Output of a DFT surrogate for real and hypothetical materials (not simulated directly).

With ML-DFT-r2SCAN, we obtain for Zr15SbO32 (P1, no. 1) an elastic shear modulus of 86 GPa.